Approximate values from a learned model for materials that may not exist (not calculations)

| Compound | Theory | Remark | Highest phonon wavenumber at q = 0 (without LO–TO splitting) [cm⁻¹] |
|---|---|---|---|
| Li4Al3Ge3O12Br sodalite | ML-r2SCAN | without LO-TO splitting | 919 |